These calculated values have been blurred a little, so none is exact

With approximate HSE06, we obtain for substitutional Hf on the Al sublattice paired with a missing O atom in sapphire (Al2O3) a binding energy of the complex formed via Hf_Al(0) + v_O(0) → Hf_Al–v_O(0) of 2.19 eV.

Calculations on the first-neighbour pair formed by Ge substituting for Zr and interstitial O in monoclinic ZrO2 with approximate HSE06 yield an equilibrium binding energy at the conduction band's bottom of -0.47 eV.